Learned estimates of DFT results for possibly hypothetical materials.

compound  symmetry  case  functional  remark  result
In12As2P5N5  P4_1, No. 76  -  an ML model of an optimally tuned hybrid with spin-orbit coupling  -  predicted energy gap 0.61 eV
V3Mg  Pm-3n  Mg and V on each other's sites, charge: 0  ML-r2SCAN meta-GGA  -  close anti-site pair energy 0.59 eV
amorphous Ge0.52Se0.48  -  -  ML-r2SCAN+rVV10  a learned potential made the glass  density ρ 4.80 g/cm3
AlCoSi3GeAs4  P3m1, No. 156  -  ML-r2SCAN meta-GGA  -  high-frequency dielectric constant ε_∞ (r2SCAN) 13.9
crystalline ScZrN2 on amorphous ZrO2  -  -  ML-r2SCAN meta-GGA  a learned potential made the glass  unrelaxed interfacial separation energy per unit area 2.40 J m⁻²
MgPd5 intermetallic  P-62m, No. 189  -  ML-r2SCAN meta-GGA  -  predicted energy gap 0.00 eV
Tm2Te2Se  R-3m, No. 166  (10-11) surface  ML-r2SCAN meta-GGA  4f levels left out  E_vac − E_VBM 5.57 eV
Sr5Ag10Ge5Se8S12  R-3m, No. 166  (11-23) surface  ML-r2SCAN+rVV10  -  E_vac − E_VBM 5.08 eV
interface of Ba0.5Ca0.5Zr0.5Hf0.5O3 with SrZrO3 (substrate: KTaO3(001))  -  -  an ML model of a dielectric-dependent hybrid + spin-orbit coupling  this method failed a lab check  conduction band discontinuity ΔE_c (positive if higher in SrZrO3) 0.09 eV
Th4Te3Se3F4  R3m, No. 160  -  ML-HSE06 hybrid DFT  -  high-frequency dielectric constant ε_∞ 7.24
SmCuTeS  P3c1, No. 158  Ni-for-Cu substitution (Ni_Cu)  ML-r2SCAN+rVV10 with HSE06 band edges  further charges may be stable; 4f levels left out  transition level ε(+1/0) measured from the VBM 0.24 eV
Hf3Rh5/Ge(110) interface  -  -  ML-r2SCAN meta-GGA  -  interfacial energy 0.62 J m⁻²
interface of ZnSe0.9375S0.0625 with Ga0.75Al0.25As (substrate: In0.375Al0.625As(001))  -  -  ML-HSE06 + spin-orbit coupling  this method failed a lab check  valence band discontinuity ΔE_v (positive if higher in ZnS0.0625Se0.9375) -0.79 eV
a-SiO2/(W,Ca)O_x/a-HfO2 (W:Ca = 75:25 in the interlayer)  -  -  ML-r2SCAN meta-GGA  a learned potential made the glass; this method failed a lab check; the HfO2 is largely crystalline  ΔVt -0.373 V
Ca5CuAs3  P63/m  -  ML-r2SCAN+rVV10  -  predicted energy gap 0.55 eV
yttrium chromium carbide (Y4Cr3C)  Pnma, No. 62  (001) surface  ML-r2SCAN+rVV10  -  workfunction 3.15 eV